Surrogate-model predictions

With ML-predicted r2SCAN+rVV10, we obtain for a TbAs(100)/Ni(111) stack a work per unit area to separate the interface into two free surfaces of 2.58 J m⁻².